Estimates, from a fitted model

Table. ML-estimated Debye characteristic temperature [kelvins].
YS$_{2}$: 350
Co$_{1.17}$Fe$_{0.83}$CrGa: 410
PtEu$_{3}$ (Pnma, No. 62): 130
FeAs3: 410
Lu$_{0.3}$Sc$_{0.7}$MnSi: 430
Ag$_{4}$SrP$_{2}$: 220
CrTiTbCaO$_{6}$: 580
Al$_{2}$Ge$_{2}$Se$_{5}$: 220
BrCl3: 140
NbV8SbAs6: 370
CeTa2Si2C: 350
Li3Ag2Sn3: 240
Mg2.99Y0.01As1.5Bi0.5: 250
Ni$_{4}$AgGe: 340
InTaSe$_{2}$: 170
CaMgGe$_{2}$O$_{6}$: 520